Machine-learning estimates, not calculations

Q: What does surrogate r2SCAN give for S atom at an interstitial site carrying total charge +2 in GeO2 in P42/mnm (rutile)?
A: The migration enthalpy is 1.6 eV.

Q: What does ML-predicted r2SCAN give for Y_i [+3] in GaN (wurtzite)?
A: The migration energy is 1.51 eV.

Q: What does estimated HSE06 give for substitutional C on the Al site and a single Sn atom replacing Al side by side in alpha-Al2O3 in R-3c (remark: shallow levels aren't counted)?
A: The E_C − ε(-3/-4) is 1.53 eV.

Q: What does surrogate HSE06 give for Ag on Si's site next to Ga on Si's site in 4H-SiC (remark: shallow levels aren't counted)?
A: The transition level above valence band (0/-1) is 0.58 eV.

Task: estimate the estimated HSE06 result for the Mg_Zr-W_Zr pair in monoclinic ZrO2.
Answer: complex binding energy, Mg_Zr(-2) + W_Zr(+1) → Mg_Zr–W_Zr(-1) 0.61 eV

Task: estimate the estimated HSE06 result for a complex of Be substituting for W and a Nb_W substitution in bulk 2H-WS2.
Answer: neutral binding energy 0.36 eV

Q: What does surrogate HSE06 give for the Si-on-W substitution in the first coordination shell of substitutional Te on the Se site in 2H-WSe2 in P63/mmc (remark: shallow levels aren't counted)?
A: The energy of the -1/-2 transition above the valence band top is 0.79 eV.

Q: What does ML-predicted HSE06 give for a B atom occupying a Si site next to Zr replacing a Si atom in beta-Si3N4?
A: The binding energy of the complex formed via B_Si(-1) + Zr_Si(0) → B_Si–Zr_Si(-1) is 0.35 eV.